Estimates, from a fitted model

For each compound: ML-estimated bulk modulus K [GPa]; ML-estimated polycrystalline Young's modulus [GPa]; ML-estimated enthalpy of formation [eV/atom]; ML-estimated total thermal conductivity [W/(m K)]; ML-estimated atomic volume [Å³ per atom]
PRuSiZn₀.₉Mg₀.₁ is 141, 192, -0.47, 5.0, 14.71
Ti₀.₉Mo₀.₁Be₁₂ [I4/mmm, No. 139] is 124, 295, -0.15, 50, 8.70
Mg₀.₉₇Mn₀.₀₃O₂H₂ is 41.1, 87, -1.9, 14, 8.18
B₃Cl is 75, 147, -0.49, 25, 11.94
Li2SrGeO4 is 87, 123, -2.5, 3.5, 11.79
HfPd2 is 162, 132, -0.8, 20, 16.59
IrB2 [Pmmn] is 306, 286, -0.16, 36, 9.19
TbTi₃Mn₄InC₄ is 155, 220, -0.52, 6.5, 12.64
Al₁₂Se is 73, 100, -0.16, 47, 17.68
GaN₂ is 227, 346, -0.08, 35, 9.41
Dy3Se4 is 79, 91, -2.1, 3.0, 24.3
TlRhO₂ is 108, 102, -0.9, 4.8, 14.04
Co0.96Ni0.04P is 184, 258, -0.56, 15, 11.71
Na3Gd2H9 is 36.9, 63, -0.47, 3.0, 12.04
Sc₂ZnO₄ is 173, 206, -3.3, 9, 11.83
Ti₂AlC₀.₄₉N₀.₅₁ is 155, 288, -1.0, 31, 13.40